Estimates, from a fitted model

Columns: ML-estimated thermal conductivity [W/m·K]; ML-estimated volume per atom [Å³]
Hf2O7Sc2 = 2.21 11.90
RbLa2Te3 = 9.5 38.1
InCl5 = 0.99 30.0
Sc3TbO6 = 4.60 12.21
ZrCr2P4 = 5.1 14.81
Fe5Ho3O12 = 5.4 11.79
Nb5Ca2Br9O10 = 1.38 21.3
YKI4 = 0.64 43.0
Nb0.63Ti0.37Se2 = 2.73 21.5
HfBr = 3.07 24.4
YBa2Cl7 = 0.80 28.5
Al2Mn = 18.9 14.20
Sn0.99Na0.01S = 1.41 24.5
TeIr0.8Pd0.2 = 13.0 20.7
Cs2SiH6 = 1.16 18.29
Ti4Zn3SrO12 = 2.62 10.61